Surrogate-model predictions for materials that may not exist (not calculations):

Ba3Ir [Cmmm] | ML-r2SCAN, quasi-harmonic to first order | r²SCAN orientation-averaged coefficient of linear thermal expansion at 300 K: 18 ×10⁻⁶ K⁻¹
Co2Hf2SiTe [R3m] | ML-r2SCAN+rVV10 | shear modulus μ: 94 GPa
PS [P6_3/mmc], at 300 kelvin | ML-r²SCAN | monoisotopic lattice thermal conductivity: 7 W/(m·K)
Fm-3m TbTe(100)/C2/c CrNbO4(110) Schottky contact | ML-r2SCAN+rVV10 with HSE06 band edges (remark: this method failed a lab check; 4f levels left out) | electron Schottky barrier: 0.6 eV
Au3Pd2Sr3 [Cmcm] | ML-r²SCAN | ΔEf: -0.7 eV per atom
V2Mg2O7 [C2/m] | ML-HSE06 | clamped-ion dielectric permittivity ε(∞): 3.8
GaWHf [Pmmn] | ML-r²SCAN | shear modulus μ: 85 GPa
Pm-3m YMg(110) on I4_1/amd YSi2(001) | ML-r2SCAN+rVV10 (remark: this method failed a lab check) | interface separation energy: 2.5 J/m2